{"formula": "GaAs0.5625Sb0.4375/ZnS0.25Se0.4375Te0.3125 on InP(110)", "xc": "ML-HSE06 + SOC", "remark": "this method failed a lab check", "conduction band lineup (ZnS0.25Se0.4375Te0.3125 measured from GaAs0.5625Sb0.4375) [eV]": 0.10}